Machine-learning estimates, not calculations

We ran estimated DFT-HSE06 on Cd on Sr's site next to K on Ti's site in tetragonal SrTiO3 in I4/mcm (remark: shallow levels aren't counted) and found that its (+2/+1) charge transition level above the VBM is 0.33 eV.
When the W_Zr–Ti_Zr pair in monoclinic zirconium(IV) oxide in P2_1/c is calculated with estimated DFT-HSE06 (remark: shallow levels aren't counted), the (+1/0) charge transition level above the VBM is 3.48 eV.
When diffusion of Ga-site W via Ga vacancies in β-gallium sesquioxide (q = -2) is calculated with ML-predicted DFT-HSE06, the migration barrier is 2.97 eV.
When B on Si's site next to interstitial vanadium (V, which isn't a vacancy) in β-Si3N4 in P63/m is calculated with ML-DFT-HSE06 (remark: shallow levels aren't counted), the (−1/−2) charge transition level above the VBM is 5.53 eV.
We ran ML-predicted DFT-HSE06 on the O_i–Ge_Hf pair in hafnium zirconate in Pc (ordered mixed crystal) (remark: shallow levels aren't counted) and found that its (+2/0) charge transition level above the VBM is 1.03 eV.
When the Be_i–La_Hf pair in m-hafnium(IV) oxide is calculated with ML-DFT-HSE06, the association energy for (La_Hf-Be_i)^+1 from La_Hf^-1 + Be_i^+2 (energy cost of separating the pair) is 0.7 eV.
We ran ML-estimated DFT-HSE06 on the Cr_i–Zn_C pair in carbon in Fd-3m and found that its association energy for (Zn_C-Cr_i)^0 from Zn_C^-1 + Cr_i^+1 (energy cost of separating the pair) is 4.62 eV.
When the Ni_i–Fe_Ga pair in wurtzite gallium mononitride in P6_3mc is calculated with surrogate DFT-HSE06, the association energy for (Fe_Ga-Ni_i)^+1 from Fe_Ga^0 + Ni_i^+1 (energy cost of separating the pair) is 0.48 eV.
When the Na_In–Mg_In pair in cubic diindium trioxide is calculated with ML-estimated DFT-HSE06 (remark: shallow levels aren't counted), the (−2/−3) charge transition level above the VBM is 1.94 eV.
We ran estimated DFT-HSE06 on Ge on Al's site next to I on O's site in alpha-Al2O3 in R-3c (remark: shallow levels aren't counted) and found that its (+3/+2) charge transition level above the VBM is 0.17 eV.
We ran ML-predicted DFT-r2SCAN on Zr migration by the interstitial mechanism in BAs in F-43m (zinc-blende, charge 0) and found that its migration barrier is 2.58 eV.
We ran estimated DFT-HSE06 on the Zr_Ga–Be_In pair in indium gallium zinc oxide in P2/m (ordered mixed crystal) and found that its association energy for (Be_In-Zr_Ga)^0 from Be_In^-1 + Zr_Ga^+1 (energy cost of separating the pair) is 0.56 eV.
We ran surrogate DFT-r2SCAN on Cr migration by the interstitial mechanism in MgO in Fm-3m (rock-salt, charge +2) and found that its migration barrier is 0.94 eV.
We ran ML-predicted DFT-r2SCAN on migration of the Ni interstitial in 3C-carborundum (q = +2) and found that its migration barrier is 2.74 eV.
We ran ML-predicted DFT-HSE06 on Sb migration by the interstitial mechanism in BeO in P63mc (wurtzite, charge -1) and found that its migration barrier is 1.49 eV.
When the Nb_B–F_N pair in c-boron nitride is calculated with ML-predicted DFT-HSE06 (remark: shallow levels aren't counted), the (+4/+3) charge transition level above the VBM is 1.35 eV.
When migration of the Ta interstitial in hexagonal lanthanum sesquioxide (q = +5) is calculated with ML-estimated DFT-r2SCAN, the migration barrier is 1.97 eV.
When the Si_Al–Ga_Al pair in rhombohedral perovskite lanthanum aluminium oxide is calculated with surrogate DFT-HSE06, the association energy for neutral pair from neutral constituents (energy cost of separating the pair) is 0.09 eV.
When the Fe_i–Bi_Si pair in elemental silicon-I is calculated with ML-DFT-HSE06 (remark: shallow levels aren't counted), the (+2/+1) charge transition level above the VBM is 0.33 eV.
When the Br_N–As_N pair in wurtzite aluminium nitride in P6_3mc is calculated with estimated DFT-HSE06 (remark: shallow levels aren't counted), the (+3/+2) charge transition level above the VBM is 0.55 eV.
We ran estimated DFT-HSE06 on the Zr_Ge–O_Ge pair in diamond-cubic germanium and found that its association energy for (O_Ge-Zr_Ge)^+1 from O_Ge^+1 + Zr_Ge^0 (energy cost of separating the pair) is 1.3 eV.
We ran estimated DFT-r2SCAN on migration of the Au interstitial in fluorite-type calcium difluoride (q = +1) and found that its migration barrier is 1.32 eV.
We ran estimated DFT-HSE06 on the Li_i–Ti_Ge pair in alpha-quartz germanium(IV) oxide in P3_121 (remark: shallow levels aren't counted) and found that its (+1/−1) charge transition level above the VBM is 4.82 eV.
We ran ML-predicted DFT-HSE06 on the K_Ga–Ag_Ga pair in zincblende gallium monoarsenide (remark: shallow levels aren't counted) and found that its (−2/−3) charge transition level above the VBM is 0.94 eV.